Output of a DFT surrogate for real and hypothetical materials.

CuAl3 in I4/mmm by ML-r²SCAN+rVV10 → estimated electronic band gap 0.00 eV
amorphous Al60Zr26Si14 oxide by ML-DFT-HSE06 (remark: a learned potential made the glass) → estimated band gap including tail states 5.27 eV
FeBe2CuO4 in #164 by ML-DFT-r2SCAN → estimated electronic band gap 0.62 eV
SiGe(001) with an YNi3 overlayer by ML-r²SCAN with HSE06 band edges (remark: this method failed a lab check) → barrier height Φ_Bn 0.42 eV
BeCN2 in #122 by ML-DFT-HSE06 → electronic contribution to the dielectric constant 3.44
CuScO2 (copper scandium oxide) in #194, neutral V_O, O-rich regime by ML-DFT-r2SCAN → defect formation enthalpy ΔH_f 5.69 eV
Sn2CuIr in #129 by ML-PBEsol with spin–orbit coupling → intrinsic resistivity at 300 K 20.4 μΩ·cm
non-crystalline SiO2–Al2O3–La2O3 (84.4 mol% SiO2, 11 mol% Al2O3, 4.6 mol% La2O3) by ML-DFT-HSE06 (remark: a learned potential made the glass) → estimated band gap including tail states 5.77 eV
Sb4As3PSe4S12 in #166 by ML-r²SCAN+rVV10 → effective mass of electrons 0.42 m0
ML SnSe2/Mo(111) interface by ML-r²SCAN+rVV10 → energy per unit area to separate the interface into unrelaxed slabs 6.47 J m⁻²
film of cubic ScAs(100) on tetragonal AcOCl(001) by ML-r²SCAN+rVV10 with HSE06 band edges (remark: this method failed a lab check) → barrier height Φ_Bn 2.05 eV
Si(111) with a HfC overlayer by ML-r²SCAN with HSE06 band edges (remark: this method failed a lab check) → barrier height Φ_Bn 0.35 eV
P4/nmm BaHBr(001) on I-42d AgAlTe2(103) by ML-r²SCAN+rVV10 with HSE06 band edges → VBM of BaHBr relative to AgAlTe2 -1.07 eV
film of trigonal SiTe2(01-11) on orthorhombic AlInN2(010) [wurtzite (10-10)] by ML-r²SCAN+rVV10 with HSE06 band edges (remark: this method failed a lab check) → barrier height Φ_Bn 0.64 eV
cubic Cs2TeBr6(100)/hexagonal CuAlO2(10-10) interface by ML-r²SCAN+rVV10 (remark: this method failed a lab check) → work per unit area to separate the interface into two free surfaces 0.27 J m⁻²
orthorhombic Ba2PdF6(100)/tetragonal FeF2(001) interface by ML-r²SCAN+rVV10 with HSE06 band edges → VBM of Ba2PdF6 relative to FeF2 -1.55 eV